crystal	symmetry	system	functional	remark	result
Pnma TaVO5(100) on I-42d AgAlSe2(101)	-	-	ML-r²SCAN+rVV10 with HSE06 band edges	-	valence-band offset (TaVO5 minus AgAlSe2) -2.98 eV
a-Ti0.8Al0.2O1.9 on a Si3Ge substrate	-	-	ML-r²SCAN with hybrid band edges	a learned potential made the glass; this method failed a lab check	CBO (Ti0.8Al0.2O1.9 relative to Si3Ge) 0.40 eV
tetragonal Cu2Hg3BeAl2Te8	#81	interstitial H	an ML model of the study of a defect (r²SCAN+rVV10, against HSE06's band edges)	further charges may be stable	mid-gap defect formation energy in the most favourable chemical-potential limit 1.75 eV
rhombohedral Nd4Tm2Ge3O15	#146	-	ML-r²SCAN, quasi-harmonic to first order	-	αV/3 at 300 K (r2SCAN) 7.9 10⁻⁶/K
CaSc/a-HfO2 interface	-	-	ML-r2SCAN	a learned potential made the glass	work of separation with slabs frozen at the interface geometry 3.35 J/m2
film of VNi2 on CdTe (001)	-	-	ML-r²SCAN with HSE06 band edges	this method failed a lab check	n-type barrier height 0.50 eV
Al	Fm-3m	dilute Cu solute	ML-r2SCAN	-	solution energy E_sol (elemental solute reference) -0.09 eV
AuIn2 (111)–single-layer WSSe (Se side down) interface	-	-	ML-r²SCAN+rVV10 with HSE06 band edges	this method failed a lab check	n-type barrier height 0.87 eV